Approximate values from a learned model (not calculations):

Ta2C on BeTe(001); ML-r2SCAN with HSE06 band edges (remark: this method failed a lab check); n-type Schottky barrier: 1.86 eV
Lu5Si3 contact to Ge(001); ML-r2SCAN with HSE06 band edges (remark: this method failed a lab check); n-type Schottky barrier: 0.27 eV
RhPb2 contact to AlGaN2(0001); ML-r2SCAN with HSE06 band edges (remark: this method failed a lab check); n-type Schottky barrier: 1.39 eV
NbB2 on Si(110), with segregated As; ML-r2SCAN with HSE06 band edges (remark: this method failed a lab check); n-type Schottky barrier: 0.30 eV
ScCu contact to Si(110), with interfacial La; ML-r2SCAN with HSE06 band edges (remark: this method failed a lab check); n-type Schottky barrier: 0.33 eV
YB2 contact to Ge(111); ML-r2SCAN with HSE06 band edges (remark: this method failed a lab check); n-type Schottky barrier: 0.49 eV
YTe contact to SiGe(110); ML-r2SCAN with HSE06 band edges (remark: this method failed a lab check); n-type Schottky barrier: 0.75 eV
VPt3 contact to Ga2AsP(001); ML-r2SCAN with HSE06 band edges (remark: this method failed a lab check); n-type Schottky barrier: 1.09 eV